According to ML-r²SCAN shifted to the HSE06 gap, GeHf3Mn2N16Zn13 [P-1] has a birefringence in the long-wavelength limit of 0.28.
According to ML-r2SCAN, Bi2CdO6Ti [R3] has a wavenumber of the most intense infrared band of 294 1/cm.
According to ML-r²SCAN+rVV10, a-Ge–As–S (22 at.% Ge, 19 at.% As and 59 at.% S) (remark: a learned potential made the glass) has a mean coordination of 2.6.
At the ML-r2SCAN level, ZnZrO3 [Pca21] shows an electron DOS effective mass of 0.77 mₑ.
According to ML-r²SCAN+rVV10, Ba2BiSn2 [Cmmm] has a reflectivity for light of wavelength 633 nm of 43.7 %.
At the ML-r2SCAN level, Ga3NiY2 [Pmm2] shows an E-modulus of 123 GPa.
At the ML-r2SCAN level, Mg2Sn2Y3 [Cmmm] shows a reflectivity for light of wavelength 650 nm of 51.4 %.
At the ML-r²SCAN shifted to the HSE06 gap level, Ba3MoO9SbY [C2/m] shows an index of refraction at 589 nm of 2.18.